Within ML-r2SCAN shifted to the HSE06 gap, Na2CdHfF8 (space group I-4) is found to have a real part of the complex refractive index at 589 nm of 1.5.
Co5Zn2AlB2 (space group P4/mbm) was studied in ML-DFT (r2SCAN), where its R(550 nm) equals 49 %.